Approximate values from a learned model for materials that may not exist (not simulated directly):

ML-r²SCAN+rVV10 run on Zn3SnO5 (Pmma, no. 51) finished: hole effective mass = 2.08 m₀
ML-r²SCAN+rVV10 with HSE06 band edges run on cubic Nb3Pt(111) deposited on hexagonal GaN(11-20) (remark: this method failed a lab check) finished: Schottky barrier height for electrons = 1.02 eV
ML-r²SCAN+rVV10 run on face-centered cubic Pd(111)/orthorhombic OsP2(010) interface (remark: this method failed a lab check) finished: interface separation energy = 3.31 J/m2
ML-r²SCAN run on crystalline HfMg on amorphous Al2O3 (remark: a learned potential made the glass) finished: unrelaxed W_sep = 3.16 J/m2
ML-PBEsol run on Dy8Rh5C12 (C2/m) finished: ρ(300 K) = 94 μΩ·cm
ML-r²SCAN with HSE06's shift run on non-crystalline La2O3–WO3–TeO2 (46 mol% La2O3, 40.9 mol% WO3, 13.1 mol% TeO2) (remark: a learned potential made the glass; this method failed a lab check) finished: estimated Tauc gap = 4.20 eV
ML-r²SCAN+rVV10 with HSE06 band edges run on Al(110)/1L-HfSe2 (remark: this method failed a lab check) finished: Schottky barrier height for electrons = 0.20 eV
ML-DD-RSH-CAM run on kesterite Ag2ZnSnTe4, N_Te (remark: further charges may be stable) finished: trap level E_t − E_v (0/1−) = 0.02 eV
ML-r²SCAN+rVV10 run on non-crystalline Te82Sb18 (remark: a learned potential made the glass) finished: mass density = 5.87 g cm⁻³
ML-r²SCAN+rVV10 run on Re(0001) on a corundum-structured Ga2O3(11−20) substrate (remark: this method failed a lab check) finished: work of interfacial separation per unit area = 2.10 J/m2
ML-r²SCAN+rVV10 run on ordered Mg0.75Hg0.25Te (P-43m, no. 215), (100)-oriented surface, from the bulk band edges finished: ionization energy = 6.66 eV
ML-r²SCAN+rVV10 with HSE06 band edges run on cubic SrHg(110) deposited on tetragonal PbTiO3(100) (remark: this method failed a lab check) finished: Schottky barrier height for electrons = 0.19 eV
ML-r²SCAN run on YbYAl (P-62m, no. 189), (0001)-oriented surface finished: surface energy σ = 1.13 J/m2
ML-r²SCAN run on ordered CsMg0.5Cd0.5P (P-4m2, no. 115) finished: optical dielectric constant calculated with r2SCAN = 6.72
ML-r²SCAN run on non-crystalline WO3–La2O3 (69.3 mol% WO3, 30.7 mol% La2O3) (remark: a learned potential made the glass) finished: low-frequency dielectric constant = 15.1
ML-r²SCAN run on NiAs2 on CdTe(001) finished: specific interface energy γ_i = 0.98 J/m2
ML-r²SCAN run on MgSc6S8 (P-1, no. 2) finished: shear modulus of elasticity = 58 GPa
ML-r²SCAN+rVV10 run on Au(111)/1L-MoSSe (S side down) finished: unrelaxed work of adhesion = 0.64 J/m2
ML-r²SCAN run on non-crystalline SiO2–Al2O3–Li2O (60.1 mol% SiO2, 21 mol% Al2O3, 18.9 mol% Li2O) (remark: a learned potential made the glass) finished: low-frequency dielectric constant = 6.05
ML-r²SCAN+rVV10 run on FrNaTe (P4/nmm), (001) surface, from the bulk band edges finished: ionization energy = 3.10 eV
ML-r²SCAN run on Zr3MoN5 (Cmcm), (001) surface finished: surface energy σ = 1.64 J/m2
ML-r²SCAN run on Ag5Zn7 (Pmm2, no. 25) finished: ΔE_f = -0.02 eV atom⁻¹
ML-r²SCAN with HSE06 band edges run on cubic AgIn5S8, Ni_In (remark: further charges may be stable) finished: trap level E_t − E_v (1+/0) = 0.52 eV
ML-r²SCAN with HSE06's shift run on non-crystalline GeO2–SiO2–B2O3–P2O5 (54.8 mol% GeO2, 26.2 mol% SiO2, 11.9 mol% B2O3, 7.1 mol% P2O5) (remark: a learned potential made the glass; this method failed a lab check) finished: estimated Tauc gap = 5.57 eV
ML-r²SCAN+rVV10 with HSE06 band edges run on ZrSiTe/1L-Sb2Te3 (remark: this method failed a lab check) finished: Schottky barrier height for electrons = 0.39 eV
ML-r²SCAN+rVV10 with HSE06 band edges run on Pnma PtGe(001) on Pnma SrHfO3(010), fit 2 (remark: this method failed a lab check) finished: Schottky barrier height for electrons = 2.19 eV
ML-r²SCAN run on NbIrAuZn (P4mm, no. 99) finished: shear modulus of elasticity = 69 GPa
ML-r²SCAN+U run on NaNiBO3 (C2/c, no. 15) finished: estimated E_g = 3.09 eV
ML-r²SCAN run on PdPb32P31 (P-43m, no. 215), (211)-oriented surface finished: surface energy σ = 0.47 J/m2
ML-HSE06 run on Ba6Ho4Al6Te17S4 (P4_1, no. 76) (remark: 4f levels left out) finished: estimated E_g = 2.18 eV
ML-r²SCAN run on Ca8Ga2Sn2RhAu10 (Cm, no. 8), (010)-oriented surface finished: electron work function = 3.54 eV
ML-HSE06 on a learned potential's paths run on cadmium fluoride (CdF2) (I4_1/amd, no. 141), F vacancy (V_F) diffusion, ion charge: -1, path: the easiest finished: E_mig = 0.30 eV